All results below come from a machine-learned surrogate that estimates what the named method would give; none is a calculation or measurement. Some random noise has been added.

In the case of a complex of one vacancy and four Se on adjoining lattice sites in diamond cubic Si (Fd-3m) with an extra tantalum atom between lattice sites attached (remark: all defects neutral), the interstitial trapping energy from ML-estimated HSE06 is 0.8 eV.
The table lists the ML-estimated r²SCAN+rVV10 interfacial work of separation for Ta(110)/N-terminated ε-Fe2N-structured Ta2N(-12-11) with oxygen at 0.69 monolayer coverage between film and substrate (remark: this method has passed no lab check, and failed one on pairs that react) as 2.5 J/m².
When one cobalt atom in an interstitial position added to a single Si4V defect in α-Ge (remark: all defects neutral) is treated with ML-estimated HSE06, the binding energy of the added interstitial is about 4.25 eV.
We report the ML-estimated HSE06 capture energy (drop in energy on adding one neutral interstitial to the neutral cluster) for the C_i defect bound to a monovacancy with two Zn substituted in its first shell in diamond cubic Si (Fd-3m) as 4.6 eV.
Going by ML-estimated r2SCAN, the segregation energy (energy change on moving the dopant from inside the semiconductor to its most stable interface site) for a substitutional antimony atom in the interfacial region of ScSi/Si(111) (remark: an idealized interface) should be -1.3 eV.
System: the complex formed when the hafnium interstitial joins a monovacancy with three Zn substituted in its first shell in diamond-cubic Ge (Fd-3m) (remark: all defects neutral); functional: ML-estimated HSE06; binding energy of the added interstitial: 2.3 eV.
Within the ML-estimated HSE06 approximation, the binding energy (positive if they attract) (between neutral defects) for Bi at the O position neighboring a Cu-site vacancy in cuprite cuprous oxide takes the value about 1.36 eV.
At the ML-estimated HSE06 level, the binding energy of the complex for neutral pair from neutral constituents (energy released on pairing) for vanadium on the silicon site adjacent to ruthenium on the silicon site in zinc blende Si0.5Ge0.5 (#216, modeled as an ordered alloy) is about 0.8 eV.
The ML-estimated r²SCAN+rVV10 data give the impurity-modified work of separation for niobium monoxide-structured NbO(110) covered first with an amount of fluorine equivalent to 2/3 ML and then with W(110) (remark: this method has passed no lab check, and failed one on pairs that react) as 0.8 J/m².
For the binding energy for neutral pair from neutral constituents (positive means attraction) of Pt_In-Zr_i in InP, ML-estimated HSE06 yields 1.6 eV.
The interface segregation energy (lowest-energy interface site minus semiconductor bulk site) obtained with ML-estimated r2SCAN for an extra lithium atom between lattice sites placed at the TiC (rock salt)-on-Ge(111) interface (remark: an idealized interface) is about -0.19 eV.
What does ML-estimated r2SCAN give for the best-site segregation energy of substitutional gallium on the Si site at the Si(111) face beneath a layer of Ta5Si3 (remark: an idealized interface)? -1.0 eV.
